{"compound": "Sr2La4Cu2Fe2O13", "space_group": "C2/c", "method": "ML-r2SCAN+U", "electron effective mass [mₑ]": 2.72}
{"compound": "C12H8CdN2O5", "space_group": "#2", "method": "ML-r2SCAN+rVV10", "electron effective mass [mₑ]": 7.7}
{"compound": "C4H4KO6", "space_group": "#18", "method": "ML-r2SCAN+rVV10", "electron effective mass [mₑ]": 7.3}
{"compound": "ScAl3N4", "space_group": "Pmn21", "method": "ML-r2SCAN meta-GGA", "electron effective mass [mₑ]": 1.38}
{"compound": "TlInS3", "space_group": "P21/c", "method": "ML-r2SCAN meta-GGA", "electron effective mass [mₑ]": 0.53}
{"compound": "MnScTiO5", "space_group": "#84", "method": "ML-r2SCAN+U", "electron effective mass [mₑ]": 2.8}
{"compound": "Rb3Gd5Te4Se5", "space_group": "#42", "method": "ML-r2SCAN+rVV10", "electron effective mass [mₑ]": 0.85}
{"compound": "BaHf2SnS6", "space_group": "Fdd2", "method": "ML-r2SCAN+rVV10", "electron effective mass [mₑ]": 0.72}
{"compound": "PtSeO5", "space_group": "P-1", "method": "ML-r2SCAN+rVV10", "electron effective mass [mₑ]": 1.00}
{"compound": "MgMn4Br10", "space_group": "#6", "method": "ML-r2SCAN+U+rVV10", "electron effective mass [mₑ]": 2.53}
{"compound": "SnGePd2Ru2O12", "space_group": "#102", "method": "ML-r2SCAN meta-GGA", "electron effective mass [mₑ]": 1.96}
{"compound": "SrMnGe", "space_group": "#129", "method": "ML-r2SCAN meta-GGA", "electron effective mass [mₑ]": 0.47}
{"compound": "HgCd3TeSe3", "space_group": "#160", "method": "ML-r2SCAN+rVV10", "electron effective mass [mₑ]": 0.064}
{"compound": "CoAcO2", "space_group": "P63/mmc", "method": "ML-r2SCAN+U", "electron effective mass [mₑ]": 0.68}
{"compound": "KCeMn2CoF13", "space_group": "#9", "method": "ML-r2SCAN+U", "electron effective mass [mₑ]": 11.9}
{"compound": "Cs4Te3S3", "space_group": "#5", "method": "ML-HSE06 with spin-orbit coupling where it matters, over all directions", "electron effective mass [mₑ]": 0.57}
{"compound": "Ge5C3Se4", "space_group": "#1", "method": "ML-r2SCAN+rVV10", "electron effective mass [mₑ]": 0.37}
{"compound": "RbLiPdF6", "space_group": "#149", "method": "ML-r2SCAN meta-GGA", "electron effective mass [mₑ]": 19.0}
{"compound": "Cs3HfPb3Cl7F6", "space_group": "#163", "method": "ML-r2SCAN+rVV10", "electron effective mass [mₑ]": 1.06}
{"compound": "PaCdS6", "space_group": "#7", "method": "ML-r2SCAN+rVV10", "electron effective mass [mₑ]": 7.5}
{"compound": "RbAsO3", "space_group": "#4", "method": "ML-r2SCAN+rVV10", "electron effective mass [mₑ]": 0.58}
{"compound": "Na6ZrHgI10", "space_group": "#147", "method": "ML-r2SCAN+rVV10", "electron effective mass [mₑ]": 5.1}
{"compound": "RaAl2As2O7", "space_group": "#6", "method": "ML-r2SCAN meta-GGA", "electron effective mass [mₑ]": 1.22}
{"compound": "CaLaP2S6", "space_group": "#14", "method": "ML-r2SCAN+rVV10", "electron effective mass [mₑ]": 3.8}